formula	symmetry	theory	ratio of bulk to shear moduli (K/G)
Cu9CoZrCa3Si4	I-4m2	ML-r²SCAN	2.07
Fe2Sr4N	Fd-3m	ML-r²SCAN	1.79
NiB3	P21/m	ML-r²SCAN	1.77
NiTeO4	Pca21	ML-r²SCAN	1.80
AuV8Nb3Na2K	P3m1	ML-r²SCAN	2.13
Er2Sb4O9	P-1	ML-r²SCAN	1.41
GaNpLaGe3	Amm2	ML-r²SCAN	1.58
SnCo3Zr2O9	P-31m	ML-r²SCAN	2.40
Cu2La7Te2	Imm2	ML-r²SCAN	2.18
Zr2Ni2P3	C2/m	ML-r²SCAN	1.89
C14H11IN2S	P-1	ML-r2SCAN+rVV10	2.46
Ag2FeZn4Mn3S10	I-42m	ML-r²SCAN	3.28
ordered Ga0.75In0.25P	P-43m	ML-r²SCAN	1.61
Cu8Nb8YLa3	P-3m1	ML-r²SCAN	3.08
AuThGe	I41md	ML-r²SCAN	2.60
double perovskite barium dysprosium niobate	-	ML-r²SCAN	1.73
La2Hf3O8	C2/m	ML-r²SCAN	2.45
K6Si2O7	P21/c	ML-r²SCAN	1.89
Ta3SiZn4	P4/mmm	ML-r²SCAN	2.05
PbMoMnCs2F9	Fm-3m	ML-r2SCAN+U	2.86
Be6BPO4N4	P-1	ML-r2SCAN+rVV10	1.30
CrScLiSiC	P4mm	ML-r²SCAN	1.36
Zn2HgCaTe4	I-42m	ML-r²SCAN	4.00
In4PtIr3	P4/mmm	ML-r²SCAN	2.97
MnAsS4	C2/m	ML-r2SCAN+rVV10	1.46
Ga4Sc2Mn3	C2/m	ML-r²SCAN	1.56
AgBaTe2	P21/m	ML-r²SCAN	2.24
RuCoLa2Si2	P-4m2	ML-r²SCAN	1.54
BaSb3O8	Cm	ML-r²SCAN	2.05
Ti6GaSi2	P-62m	ML-r²SCAN	1.66
Pd3SF2	Immm	ML-r²SCAN	5.47
ScZnSb	F-43m	ML-r²SCAN	2.49